ML-r²SCAN+U+rVV10 and HSE06 predicts that Rb₂MnBr₄ (I4/mmm, tetragonal) has an electronic permittivity of 2.88.
ML-r²SCAN+rVV10 predicts that SPF₃ (P2₁/c, monoclinic) has an energy of formation of -2.01 eV/atom.
ML-r²SCAN+rVV10 gives C10H11FeN4O3Cr (P-1) an energy of formation of -0.23 eV/atom.
ML-r²SCAN predicts that the (1-20) surface of TaSb2AsO6 (P1) has a surface energy of 0.42 J/m2.
ML-HSE06+SOC predicts that the Ge₀.₇₁₈₇₅Si₀.₂₈₁₂₅/Si₀.₀₆₂₅Ge₀.₈₄₃₇₅Sn₀.₀₉₃₇₅ interface (substrate: Si₀.₇₅Ge₀.₂₅(001)) (remark: this method failed a lab check) has a hole barrier from the first layer into the second of -0.44 eV.
ML-r²SCAN+D3 gives Ge–Si–Se glass (16 at.% Ge, 16 at.% Si and 68 at.% Se) (remark: a learned potential made the glass) a formation energy of -0.27 eV/atom.
ML-r²SCAN gives a neutral chromium monovacancy (VCr) in AgCr₂O₄ (Fd3̄m, cubic) (chromium chemical potential at its upper limit) a defect formation energy of 6.45 eV.
ML-r²SCAN+U predicts that dolomite-type MgSn(BO₃)₂ (101̄4) has a surface energy of 1.08 J/m2.
ML-r²SCANh predicts that CaGa₂Se₄ (Fddd, orthorhombic) has a static permittivity of 11.0.
ML-r²SCAN+rVV10 gives orthorhombic Fe₃Al₂Si₄(010) covered by tetragonal CrO₂(101), fit 3 (remark: this method failed a lab check) a work of separation of 3.72 J/m².
an ML model of the study of adsorption in HSE06+D4 (starting from r²SCAN's structures) gives UGa₂Si (001) (P4/mmm, tetragonal) an adsorption energy of H by HSE06+D4 of 0.01 eV.
ML-r²SCAN+rVV10 predicts that SiZrLaOx glass (Si:Zr:La = 45:33:22) (remark: a learned potential made the glass) has a Young's modulus of 87 GPa.
ML-RPBE predicts that the (100) surface of Ca3Ir4Al7 (C2/m) has an adsorption energy of OH by RPBE of -1.61 eV.
ML-r²SCAN+D3 predicts that amorphous As30Ga13S27Se30 (remark: a learned potential made the glass) has a formation energy of -0.21 eV/atom.
ML-r²SCAN-L gives Cr₅N₆ (P6₃/mcm, hexagonal) a predicted band gap of 0.00 eV.
ML-r²SCAN+U and HSE06 predicts that K₂CoNb₂O₇ (P4̄2₁m, tetragonal) has an electronic permittivity of 3.46.